Learned estimates of DFT results for materials that may not exist:

an ML model of a dielectric-dependent hybrid + SOC run on LaAl0.75Sc0.25O3/K0.5Na0.5TaO3 interface, pseudomorphic on Ba0.5Pb0.5TiO3(001) (remark: this method failed a lab check) finished: barrier height for electrons going from LaAl0.75Sc0.25O3 to K0.5Na0.5TaO3 = -2.22 eV
an ML model of a dielectric-dependent hybrid + SOC run on La0.5Bi0.5Al0.75Sc0.25O3/PbHf0.25Ti0.75O3 interface, pseudomorphic on LSAT(001) (remark: this method failed a lab check) finished: barrier height for electrons going from La0.5Bi0.5Al0.75Sc0.25O3 to PbHf0.25Ti0.75O3 = -0.96 eV
an ML model of a dielectric-dependent hybrid + SOC run on PbSnO3/BaTiO3 interface, pseudomorphic on BaHf0.25Ti0.75O3(001) (remark: this method failed a lab check) finished: barrier height for electrons going from PbSnO3 to BaTiO3 = -0.18 eV
an ML model of a dielectric-dependent hybrid + SOC run on K0.5Ag0.5NbO3/SrHf0.75Sn0.25O3 interface, pseudomorphic on KTa0.5Sb0.5O3(001) (remark: this method failed a lab check) finished: barrier height for electrons going from K0.5Ag0.5NbO3 to SrHf0.75Sn0.25O3 = 3.16 eV